Machine-learning estimates for possibly hypothetical materials (not first-principles results):

When Zr3WFe [P4/mmm] is calculated with ML-PBEsol, the K_0 is 141 GPa.

When monoclinic GeSc2Se4 [#10] is calculated with ML-r2SCAN, the K_0 is 51 GPa.